Neural-network predictions (not first-principles results)

[ML-HSE06] monoclinic Ga₂Al₂SnO₈ [No. 12], (111̄) face, from the bulk band edges: ionisation energy = 9.19 eV
[ML-HSE06] tetragonal K₃MnF₇ [No. 127], (100) face, from the bulk band edges: ionisation energy = 7.86 eV
[ML-r2SCAN+U] Na2UGaPO8 [P21], (001) surface, from the bulk band edges: ionisation energy = 6.70 eV
[ML-HSE06] orthorhombic PdGeS₃ [No. 51], (100) face, from the bulk band edges: ionisation energy = 6.38 eV